Surrogate-model predictions

estimated r²SCAN+rVV10 run on praseodymium (0001) [P63/mmc] with a PrPt2 (111) [Fd-3m] overlayer finished: W_sep = 2.6 J/m2
estimated r²SCAN+rVV10 run on P2/c ScTaO4(010) on Pnma BaCl2(001) finished: W_sep = 0.63 J/m2
estimated r²SCAN+rVV10 run on Cu6Sn5 (001) [C2/c] with a copper diselenide (010) [Pnnm] overlayer finished: W_sep = 1 J/m2
estimated r²SCAN+rVV10 run on boron subarsenide (0001) [R-3m] with an iron (111) [Im-3m] overlayer (remark: this method failed a lab check: work of separation) finished: W_sep = 3.35 J/m2
estimated r²SCAN+rVV10 run on P4/nmm CuMnAs(001) on P4/mmm CoPt(100) finished: W_sep = 3.74 J/m2
estimated r²SCAN+rVV10 run on AgYTe2 (001) [P-421m] with a titanium carbide (100) [Fm-3m] overlayer (remark: this method failed a lab check: work of separation) finished: W_sep = 0.64 J/m2
estimated r²SCAN+rVV10 run on NbPd3 (101) [I4/mmm] with a dysprosium (0001) [P63/mmc] overlayer finished: W_sep = 3.86 J/m2
estimated r²SCAN+rVV10 run on lanthanum oxytelluride (101) [I4/mmm] with a titanium (10-11) [P63/mmc] overlayer (remark: this method failed a lab check: work of separation) finished: W_sep = 1.42 J/m2